Rough figures, taken from calculations and perturbed at random

approximate r²SCAN run on SnO2 (P42/mnm), Hf migration by the vacancy mechanism, rutile, on Sn's site, paired with a vacancy of Sn, charge -4 (remark: r2SCAN's barrier changed by -0.36 eV from the smaller supercell to the larger, so it may not be converged in the cell's size) finished: migration barrier E_m in the [0 0 1] direction = 3.57 eV